Surrogate-model predictions

{"formula": "film of TiRu(110) (Pm-3m) on ScAlO3(001) (Pnma)", "xc": "ML-r2SCAN+rVV10", "remark": "this method failed a lab check: work of separation", "W_sep [J/m²]": 2.59}
{"formula": "film of Mo(100) (Im-3m) on BP(100) (F-43m)", "xc": "ML-r2SCAN+rVV10", "remark": "this method failed a lab check: work of separation", "W_sep [J/m²]": 5}
{"formula": "film of LaPb3(111) (Pm-3m) on WTe2(001) (Pmn2_1)", "xc": "ML-r2SCAN+rVV10", "W_sep [J/m²]": 0.63}
{"formula": "film of Sn(101) (I4_1/amd) on K3P(10-10) (P6_3/mmc)", "xc": "ML-r2SCAN+rVV10", "remark": "this method failed a lab check: work of separation", "W_sep [J/m²]": 0.8}
{"formula": "film of HgPo(100) (Fm-3m) on Ba2ZrO4(001) (I4/mmm)", "xc": "ML-r2SCAN+rVV10", "remark": "this method failed a lab check: work of separation", "W_sep [J/m²]": 0.62}
{"formula": "P6/mmm YB2(11-20) on Pnma Cr3C2(001)", "xc": "ML-r2SCAN+rVV10", "W_sep [J/m²]": 4.31}
{"formula": "film of Nb3B2(100) (P4/mbm) on Ti(10-10) (P6_3/mmc)", "xc": "ML-r2SCAN+rVV10", "W_sep [J/m²]": 5.13}
{"formula": "film of Rh(111) (Fm-3m) on YAg(110) (Pm-3m)", "xc": "ML-r2SCAN+rVV10", "W_sep [J/m²]": 3.9}
{"formula": "film of HoRh(110) (Pm-3m) on GdGaO3(110) (Pnma)", "xc": "ML-r2SCAN+rVV10", "remark": "this method failed a lab check: work of separation", "W_sep [J/m²]": 2.2}
{"formula": "Ga(010) on top of Ta-ended Ta2N(0001)", "xc": "ML-r2SCAN+rVV10", "remark": "this method has passed no lab check, and failed one on pairs that react", "W_sep [J/m²]": 3.73}
{"formula": "film of TaSb2(001) (C2/m) on KLaO2(10-14) (R-3m)", "xc": "ML-r2SCAN+rVV10", "remark": "this method failed a lab check: work of separation", "W_sep [J/m²]": 1.1}
{"formula": "film of Cu2ZnSiTe4(110) (I-42m) on C(110) (Fd-3m)", "xc": "ML-r2SCAN+rVV10", "W_sep [J/m²]": 1.1}